# Estimates from a network trained on simulations for possibly hypothetical materials (not simulated directly)

BeInAlSe<sub>2</sub>S<sub>2</sub> in C2, No. 5, at 300 K | ML-r2SCAN | lattice component of thermal conductivity (κ<sub>l</sub>): 8.6 W/mK
KAuO in I4/mmm, No. 139, at 300 K | ML-r²SCAN+rVV10 | lattice component of thermal conductivity (κ<sub>l</sub>): 2.35 W/mK
Gd<sub>2</sub>SiO<sub>4</sub>Se in Pbcm, No. 57, at 300 K | ML-r2SCAN | lattice component of thermal conductivity (κ<sub>l</sub>): 2.56 W/mK
MnV<sub>15</sub>InSeS<sub>19</sub> in Cc, No. 9, at 300 K | ML-r2SCAN | lattice component of thermal conductivity (κ<sub>l</sub>): 3.57 W/mK
Cd4MoSe3S3 in P-6m2, at 300 K | ML-r²SCAN+rVV10 | lattice component of thermal conductivity (κ<sub>l</sub>): 3.35 W/mK
Y<sub>3</sub>CuSnS<sub>7</sub> in P6<sub>3</sub>, No. 173, at 300 K | ML-r2SCAN | lattice component of thermal conductivity (κ<sub>l</sub>): 1.24 W/mK
ordered Sr<sub>2</sub>NbS<sub>3</sub>I<sub>0.25</sub>Br<sub>0.75</sub>O in Pbcm, No. 57, at 300 K | ML-r2SCAN | lattice component of thermal conductivity (κ<sub>l</sub>): 1.00 W/mK
DyOI in P4/nmm, at 300 K | ML-r²SCAN+rVV10 | lattice component of thermal conductivity (κ<sub>l</sub>): 5.6 W/mK
Ba<sub>2</sub>PoSeO<sub>6</sub> in P-3, No. 147, at 300 K | ML-r2SCAN | lattice component of thermal conductivity (κ<sub>l</sub>): 1.13 W/mK
HfVO4 in C2/m, at 300 K | ML-r²SCAN+U | lattice component of thermal conductivity (κ<sub>l</sub>): 7.2 W/mK
Ca<sub>2</sub>MgAs<sub>2</sub> in Cmc2<sub>1</sub>, No. 36, at 300 K | ML-r²SCAN+rVV10 | lattice component of thermal conductivity (κ<sub>l</sub>): 3.17 W/mK
NiP<sub>2</sub>O<sub>6</sub> in Pbcn, No. 60, at 300 K | ML-r²SCAN+U | lattice component of thermal conductivity (κ<sub>l</sub>): 6.7 W/mK